53.2Al₂O₃-27Sc₂O₃-19.8SiO₂ glass (mol%)
functional: ML-HSE06 hybrid DFT
remark: a learned potential made the glass
estimated band gap (tail states included): 5.41 eV

amorphous SiO2/HfO2 with an oxide layer of Hg
functional: ML-r2SCAN meta-GGA
remark: a learned potential made the glass; this method failed a lab check; the HfO2 is largely crystalline
ΔVth: -0.661 V

NiCo₁₄Zr₇Ge₁₇ in I4₁/amd, no. 141
functional: ML-r2SCAN meta-GGA
ρ(300 K): 64 micro-ohm cm

AgAl/amorphous ZrO₂ interface
functional: ML-r2SCAN meta-GGA
remark: a learned potential made the glass
rigid work of separation: 1.73 J/m²

AlSbSSe₂(0001) surface in R3m, no. 160
functional: ML-r2SCAN meta-GGA
surface energy σ: 0.05 J/m²

Mn₂FrP₃(0001) surface in P-3m1, no. 164
functional: ML-r2SCAN meta-GGA
workfunction: 1.60 eV

LaScO3/KTaO3 on SrTiO3(001)
functional: an ML model of a dielectric-dependent hybrid with spin–orbit coupling
remark: this method failed a lab check
band offset VBM(LaScO₃) − VBM(KTaO₃): 0.28 eV

ScWFe4Ge2 in Pmmn
functional: ML-r2SCAN meta-GGA
estimated E_gap: 0.00 eV

BiMo₂RbO₈ in P-1, no. 2
functional: ML-r2SCAN meta-GGA
electron effective mass: 3.3 mₑ

Os3Sr on amorphous ZrO2 with 2 O/nm² between them
functional: ML-r2SCAN meta-GGA
remark: a learned potential made the glass; this method failed a lab check
gate electrode EWF: 3.60 eV

CuRbS in Pnma, no. 62, copper vacancy defect (VCu)
functional: ML-r2SCAN+rVV10 with HSE06 band edges
remark: further charges may be stable
acceptor ionization energy (0/-): 1.03 eV

Pd(111) on Ca-ended CaZrO3(010) (orthorhombic perovskite structure)
functional: ML-r2SCAN+rVV10 with HSE06 band edges
n-type barrier height: 2.70 eV

As₃₃Si₁₁Se₃₂S₂₄ glass
functional: ML-r2SCAN+D3
remark: a learned potential made the glass
energy of formation: -0.19 eV/atom

VRh₃ deposited on Ga₂AsSb(001)
functional: ML-r2SCAN meta-GGA
interface energy per unit area: 0.36 J/m²

Ti₅LaO₄ in C2/m, no. 12
functional: ML-r2SCAN meta-GGA
shear modulus of elasticity: 94 GPa

AlCa₂SrN₃ in P2₁/c, no. 14
functional: ML-r2SCAN meta-GGA
static dielectric constant: 18.6

Sc2Ge2O7 in C2/c, (001) surface, from the bulk band edges
functional: ML-HSE06 hybrid DFT
ionisation energy: 8.21 eV

54.5MgO-16.9Al₂O₃-13K₂O-15.6SrO glass (mol%)
functional: ML-r2SCAN with HSE06's shift
remark: a learned potential made the glass; this method failed a lab check
estimated band gap energy by the Tauc method: 4.33 eV

Hf₀.₇Ta₀.₃O₁.₂₈₄N₀.₅₇₇ glass
functional: ML-r2SCAN with HSE06's shift
remark: a learned potential made the glass; this method failed a lab check
estimated band gap energy by the Tauc method: 3.49 eV

74.4HfO₂-11.1Al₂O₃-14.4SiO₂ glass (mol%)
functional: ML-r2SCAN with HSE06's shift
remark: a learned potential made the glass; this method failed a lab check
estimated band gap energy by the Tauc method: 5.69 eV

Ge₄Zn₅ in I4/mmm, no. 139
functional: ML-r2SCAN meta-GGA
K0: 73 GPa

CdMg₄Se₅ in Cmc2₁, no. 36
functional: ML-r2SCAN meta-GGA
Tr(κL)/3 of the isotopically pure material at 300 K (BTE, r2SCAN functional): 7.0 W/(m K)

Bi₄NiCoTi₂O₁₂ in Pbca, no. 61
functional: ML-r2SCAN+U
remark: without LO-TO splitting
ω_max(Γ): 725 cm-1

1L-WS₂ on a HfN(100) electrode
functional: ML-r2SCAN+rVV10 with HSE06 band edges
remark: this method failed a lab check
n-type barrier height: 0.29 eV

crystalline Ta₃HfN₄/amorphous Al₂O₃ interface, with 4.5 interfacial O atoms per nm²
functional: ML-r2SCAN meta-GGA
remark: a learned potential made the glass
rigid work of separation: 4.19 J/m²

Fm-3m LiI(100)/F-43m InSb(110)
functional: ML-r2SCAN+rVV10 with HSE06 band edges
band offset VBM(LiI) − VBM(InSb): -1.84 eV

AlInAs₂ in R3m, no. 160, hafnium atom occupying an indium lattice site (HfIn)
functional: ML-HSE06 hybrid DFT
remark: further charges may be stable
(+/0) thermodynamic transition level above the valence band edge: 1.29 eV

CaCuAs in P63/mmc, Mn on Cu's site, in the growth that favours it most
functional: ML-r2SCAN with HSE06 band edges
remark: further charges may be stable
formation energy with the Fermi level at midgap: 0.75 eV

Pt2SiS6 in C2/m, Sm on Pt's site
functional: ML-DD-RSH-CAM
remark: further charges may be stable; 4f levels left out
acceptor ionization energy (0/-): 0.38 eV

NiS in P6₃/mmc, no. 194, neutral nickel vacancy defect (VNi), Ni-rich
functional: ML-r2SCAN meta-GGA
formation enthalpy: 1.28 eV

largely disordered LuZn/amorphous HfO₂ interface
functional: ML-r2SCAN meta-GGA
remark: a learned potential made the glass; this method failed a lab check
gate electrode EWF: 3.40 eV

75.8SiO₂-18.6Al₂O₃-5.6La₂O₃ glass (mol%)
functional: an ML model of a learned potential
ρ: 2.74 g/cm³